Compound  Theory  Remark  Result
Ge–Si–Te–Se glass (43 at.% Ge, 17 at.% Si, 13 at.% Te and 27 at.% Se)  ML-r2SCAN+D3  a learned potential made the glass  estimated gap without tail states 1.27 eV
Ge–Sb–Te–Se glass (16 at.% Ge, 26 at.% Sb, 20 at.% Te and 38 at.% Se)  ML-r2SCAN+D3  a learned potential made the glass  estimated gap without tail states 1.30 eV
Te-La-O-N glass (cation ratio Te:La = 53:47, N/(N+O) = 0.26)  ML-DFT-HSE06  a learned potential made the glass  estimated gap with tail states 3.14 eV
amorphous Sb19Ga7Te13Se52S9  ML-r2SCAN+D3  a learned potential made the glass  estimated gap without tail states 1.13 eV
Si-Mg-O-N glass (cation ratio Si:Mg = 87:13, N/(N+O) = 0.09)  ML-DFT-HSE06  a learned potential made the glass  estimated gap with tail states 5.08 eV
amorphous As18Ge16Si16S50  ML-DFT-HSE06  a learned potential made the glass  estimated gap without tail states 2.55 eV
La-Si-Ta-O-N glass (cation ratio La:Si:Ta = 60:34:6, N/(N+O) = 0.4)  ML-DFT-HSE06  a learned potential made the glass  estimated gap with tail states 3.73 eV
Al–Ge–Se glass (5 at.% Al, 52 at.% Ge and 43 at.% Se)  ML-r2SCAN+D3  a learned potential made the glass  estimated gap without tail states 1.40 eV
amorphous Si75Mg25 oxynitride with 32% N  ML-DFT-r2SCAN  a learned potential made the glass  estimated gap with tail states 3.48 eV
Si-Ta-Y-O-N glass (cation ratio Si:Ta:Y = 61:25:14, N/(N+O) = 0.07)  ML-DFT-HSE06  a learned potential made the glass  estimated gap with tail states 4.47 eV
SiLaTiSrOx glass (Si:La:Ti:Sr = 45:34:11:10)  ML-DFT-r2SCAN  a learned potential made the glass  estimated gap with tail states 3.65 eV
Ga–As–Se glass (35 at.% Ga, 13 at.% As and 52 at.% Se)  ML-r2SCAN+D3  a learned potential made the glass  estimated gap without tail states 1.92 eV
amorphous As94Mg6 oxide  ML-DFT-r2SCAN  a learned potential made the glass  estimated gap with tail states 3.16 eV
SiTaSrOx glass (Si:Ta:Sr = 46:42:12)  ML-DFT-r2SCAN  a learned potential made the glass  estimated gap with tail states 3.92 eV
amorphous Si53Al29Y18 oxynitride with 22% N  ML-DFT-HSE06  a learned potential made the glass  estimated gap with tail states 4.66 eV
Al-Y-Si-O-N glass (cation ratio Al:Y:Si = 44:33:23, N/(N+O) = 0.15)  ML-DFT-r2SCAN  a learned potential made the glass  estimated gap with tail states 3.63 eV
SiMgYOx glass (Si:Mg:Y = 58:25:17)  ML-DFT-r2SCAN  a learned potential made the glass  estimated gap with tail states 4.56 eV
Si-Al-O-N glass (cation ratio Si:Al = 97:3, N/(N+O) = 0.37)  ML-DFT-HSE06  a learned potential made the glass  estimated gap with tail states 4.65 eV
TiMgYOx glass (Ti:Mg:Y = 53:34:13)  ML-DFT-HSE06  a learned potential made the glass  estimated gap with tail states 4.27 eV
amorphous Ge41Sb12As11Se36  ML-r2SCAN+D3  a learned potential made the glass  estimated gap without tail states 1.23 eV
Ge–Si–As–S glass (7 at.% Ge, 16 at.% Si, 29 at.% As and 48 at.% S)  ML-r2SCAN+D3  a learned potential made the glass  estimated gap without tail states 2.06 eV
AlSiLaOx glass (Al:Si:La = 49:32:19)  ML-DFT-HSE06  a learned potential made the glass  estimated gap with tail states 5.56 eV
Si–Sb–Te–Se glass (4 at.% Si, 40 at.% Sb, 10 at.% Te and 46 at.% Se)  ML-DFT-HSE06  a learned potential made the glass  estimated gap without tail states 1.75 eV
amorphous Sb79Y21 oxynitride with 28% N  ML-DFT-HSE06  a learned potential made the glass  estimated gap with tail states 2.83 eV